Values estimated by a neural network for possibly hypothetical materials (not first-principles results):

1. ZrNi/O-terminated diamond (110) metal-semiconductor junction: ML-r2SCAN with HSE06 band edges (remark: this method failed a lab check) barrier height ΦBn 3.4 eV
2. holmium iron silicide Ho3Fe2Si4 (C2/m), (010) facet: ML-r2SCAN E_vac − EF 3.9 eV
3. In3(PO4)2(321) surface (I-43d), from the bulk band edges: ML-r2SCAN ionization energy 6.9 eV
4. barium ruthenium iridium phosphide BaRuIrP2 (I-4m2): ML-r2SCAN incompressibility 105 GPa
5. maricite-type AgMgVO4, N at the O position (N(O)): ML-r2SCAN with HSE06 band edges (remark: further charges may be stable) E(0/−1) - E_VBM 1.3 eV
6. non-crystalline WYGaAl (atomic ratio W:Y:Ga:Al = 69:18:7:6): ML-r2SCAN (remark: a learned potential made the glass) mass per unit volume 13.3 g/cm3
7. Cr2NiIr2 (C2/m): ML-r2SCAN incompressibility 221 GPa
8. bcc tungsten (110) on hexagonal tungsten diselenide (0001): ML-r2SCAN+rVV10 with HSE06 band edges (remark: this method failed a lab check) barrier height ΦBn 0.6 eV
9. BaPt2S3 (P41212), Ni on Ba's site: ML-r2SCAN with HSE06 band edges (remark: further charges may be stable) E(+1/0) - E_VBM 0.1 eV
10. Pm-3m RuAl(111) on F-43m InAs(110): ML-r2SCAN+rVV10 with HSE06 band edges (remark: this method failed a lab check) barrier height ΦBn -0.4 eV
11. Ge3Al4(110) surface (P42/mbc): ML-r2SCAN ionization energy 4.7 eV
12. copper iron sulfide Cu2FeS3 (Cc), (010) facet: ML-r2SCAN E_vac − EF 5.9 eV
13. In0.8125Al0.1875As/In0.75Al0.25P on InP(001): ML-HSE06 with spin–orbit coupling (remark: this method failed a lab check) barrier height for holes going from In0.8125Al0.1875As to In0.75Al0.25P 0.5 eV
14. Ga4SbAsP2 (I-4): ML-HSE06 ε∞ 11
15. intermetallic Ba2Sn (Pnma), Y at the Ba position (Y(Ba)): ML-HSE06 (remark: further charges may be stable) E(+1/0) - E_VBM 0.3 eV
16. potassium sodium tin oxide KNaSnO3 (C2/c), evaluated at temperature T = 300 K: ML-r2SCAN isotope-pure lattice thermal conductivity (LTC) 3.2 W/(m K)
17. ZnB4As4Se (I-4): ML-DD-r2SCANH with spin-orbit coupling estimated Eg 2.0 eV
18. Cd2B9N9 (P2/m), (111) surface: ML-RPBE RPBE-calculated oxygen adsorption energy ΔE_O* -0.2 eV
19. Tm9Ga4Sn3O11 (Cc): ML-r2SCAN room-temperature resistivity 44 μΩ cm
20. Na2ZnGeO4(010) surface (Pc), from the bulk band edges: ML-HSE06 ionization energy 6.9 eV
21. Cu9V4O18Cl2 (P-1): ML-r2SCAN mh* 8 m_e
22. monolayer WS2 on NiAl(110): ML-r2SCAN+rVV10 work of adhesion W_adh for rigid separation 0.6 J m-2
23. barium cobalt chromium sulfide BaCo2CrS4 (I222): ML-r2SCAN electron effective mass 2.7 m_e
24. BaAgAuGeSe4 (C2): ML-r2SCAN+rVV10 mh* 0.4 m_e